Estimates for ideal, clean interfaces

* P-6m2 WC(10-10) on Pbca PdS2(001): ML-r2SCAN+rVV10 (remark: this method failed a lab check: work of separation) work of interfacial separation 0.83 J/m^2
* Cmcm ScGe(111) on Immm Sr2PdO3(001): ML-r2SCAN+rVV10 (remark: this method failed a lab check: work of separation) work of interfacial separation 0.88 J/m^2
* Ba2ZrO4 (001)/MgAl2O4 (100) junction: ML-r2SCAN+rVV10 work of interfacial separation 1.46 J/m^2
* BaSnO3 (110)/MgO (100) junction: ML-r2SCAN+rVV10 work of interfacial separation 0.93 J/m^2
* LaRh2 (111)/rhombohedral InSe (0001) junction: ML-r2SCAN+rVV10 (remark: this method failed a lab check: work of separation) work of interfacial separation 1.32 J/m^2
* Pt3Si (11-1)/Ti2N (210) junction: ML-r2SCAN+rVV10 work of interfacial separation 4.48 J/m^2
* Ti (0001)/YB12 (111) junction: ML-r2SCAN+rVV10 work of interfacial separation 8.39 J/m^2
* LiPb (11-20)/NbO (100) junction: ML-r2SCAN+rVV10 work of interfacial separation 2.02 J/m^2
* hexagonal C (0001)/K (111) junction: ML-r2SCAN+rVV10 work of interfacial separation 0.5 J/m^2
* TaN-terminated Ta2N (10−11)–Cu3Au (111) interface: ML-r2SCAN+rVV10 (remark: this method has passed no lab check, and failed one on pairs that react) work of separation (WoS) 2.5 J/m^2
* P6/mmm YCo5(10-10) on Pm-3m HfRu(110): ML-r2SCAN+rVV10 work of interfacial separation 4.33 J/m^2
* I4/mcm Zr2Si(001) on Fm-3m ZrN(100): ML-r2SCAN+rVV10 work of interfacial separation 3.17 J/m^2
* TbMg (100)/Ti (10-10) junction: ML-r2SCAN+rVV10 work of interfacial separation 2.81 J/m^2
* LuPO4 (110)/K2MgH4 (001) junction: ML-r2SCAN+rVV10 work of interfacial separation 0.35 J/m^2
* Cu (110)/BaTe (100) junction: ML-r2SCAN+rVV10 (remark: this method failed a lab check: work of separation) work of interfacial separation 1.04 J/m^2
* Hf5Te4 (100)/NiSb (10-10) junction: ML-r2SCAN+rVV10 work of interfacial separation 1.26 J/m^2
* CaTi2O4 (001)/NdSb (100) junction: ML-r2SCAN+rVV10 work of interfacial separation 1.11 J/m^2
* YZn (100)/RbLuS2 (10-14) junction: ML-r2SCAN+rVV10 (remark: this method failed a lab check: work of separation) work of interfacial separation 0.9 J/m^2
* BPO4 (100)/Sc2Si2O7 (010) junction: ML-r2SCAN+rVV10 work of interfacial separation 0.68 J/m^2
* Pm (0001)/FeGa3 (101) junction: ML-r2SCAN+rVV10 (remark: this method failed a lab check: work of separation) work of interfacial separation 3.03 J/m^2
* P213 RhSi(111) on Pm-3n Nb3Te(111): ML-r2SCAN+rVV10 work of interfacial separation 4.29 J/m^2
* PrCd (110)/Na2PtO2 (011) junction: ML-r2SCAN+rVV10 (remark: this method failed a lab check: work of separation) work of interfacial separation 1.2 J/m^2
* CuAu (001)/CuTe (001) junction: ML-r2SCAN+rVV10 work of interfacial separation 1.43 J/m^2
* Mo2N (100)–Ca (111) interface: ML-r2SCAN+rVV10 (remark: this method has passed no lab check, and failed one on pairs that react) work of separation (WoS) 2.05 J/m^2